Estimates from a network trained on simulations for real and hypothetical materials (not first-principles results):

According to ML-r²SCAN, Mn5Al3 (P4/nmm) has a magnetic moment per atom of 0.001 μB/atom.

According to ML-r²SCAN+rVV10, Sr5Se2S2O (Cm) has a highest Γ-point LO phonon wavenumber of 383 1/cm.

According to ML-r²SCAN+rVV10 with HSE06 band edges, SrTiO3(100) grown on Si3Ge(112) [diamond structure (110)] has a conduction band offset ΔE_c (positive if lower in Si3Ge) of -0.30 eV.

At the ML-r²SCAN+rVV10 with HSE06 band edges level, ScN(100) grown on SiS2(110) shows a conduction band offset ΔE_c (positive if lower in SiS2) of 0.00 eV.

According to ML-r²SCAN+rVV10 with HSE06 band edges, Pmmn Cu3Al(001) on P42/mnm TiO2(100) (remark: this method failed a lab check) has a Schottky barrier height for holes of 2.92 eV.

At the ML-r²SCAN level, U2Cu2In (P4/mbm) shows an imaginary part of the dielectric constant due to interband transitions at 5 eV of 8.34.

According to ML-r²SCAN, Li6CuIn4O10 (P-1) has a Debye-averaged speed of sound of 3.68 km s⁻¹.

According to ML-r²SCAN, ThAl3C3 (P63/mmc) has an atomic volume of 13.3 A^3/atom.

At the ML-r²SCAN level, Ti8Ga2Si24Ni6Ir13 (Cm) shows a K/G of 2.38.

According to ML-r²SCAN, PrNdAl2O6 (Pnma) (at a temperature of 300 K) has a percentage contribution of four-phonon processes to the scattering of heat-carrying phonons of 4.79.

At the ML-r²SCAN level, Zr7SnAs2Te2 (I4/mmm) shows a total DOS at the Fermi energy of 0.529 per eV per atom.

According to ML-r²SCAN, Cu2Ga (P21/m) has a real part of the relative permittivity at 633 nm of -11.2.

At the ML-HSE level, Ca4SiW3F24 (C2/m) shows an electronic contribution to the polarizability of 28.6 Å³ per formula unit.

According to ML-r²SCAN, Y5Sc4In4 (I4/m) has an imaginary part of the dielectric constant due to interband transitions at 1.25 eV of 29.5.

According to ML-r²SCAN, Mg4RhScAs2 (P-6m2) has a K of 73 GPa.

At the ML-r²SCAN level, CaLaIr2As2 (P-3m1) shows a solar absorptivity of the opaque material of 45.1 %.